Machine-learning estimates, not calculations

According to ML-predicted HSE06, the first-neighbour pair formed by I occupying one As site and the Sn_Ga substitutional defect in ZB GaAs has a neutral complex dissociation energy of 0.2 eV.
At the ML-estimated HSE06 level, interstitial Co and Ca on the Hf sublattice side by side in polar orthorhombic HfO2 shows a binding energy (positive if they attract) (Ca_Hf(-2) + Co_i(+2) → Ca_Hf–Co_i(0)) of 1.19 eV.
At the ML-r2SCAN level, Fe_i in charge state +3 in wurtzite GaN shows a migration enthalpy of 1.51 eV.
At the ML-HSE06 level, the Co_i defect directly beside one Na atom in place of a host Al atom in θ-Al2O3 (C2/m) shows a binding energy for Na_Al(-2) + Co_i(0) → Na_Al–Co_i(-2) of 0.61 eV.
At the ML-predicted HSE06 level, the O interstitial and C occupying one O site on neighbouring sites in monoclinic ZrO2 (P21/c) shows a fixed-charge binding energy (q = -4) of -0.59 eV.
At the ML-predicted HSE06 level, the 1NN complex of Ga substituting for O with a single Mn interstitial in beta-Ga2O3 (C2/m) shows a pair binding energy (Ga_O(0) + Mn_i(+1) → Ga_O–Mn_i(+1)) of 1.4 eV.
According to ML-estimated HSE06, Ga on Si's site next to interstitial Cl in silicon has an equilibrium binding energy at mid-gap of 0.76 eV.
At the ML-r2SCAN level, vacancy-mediated Cr diffusion in SiC (F-43m) (3C, on C's site, paired with a vacancy of C, charge +2) shows an activation energy for migration of 6.26 eV.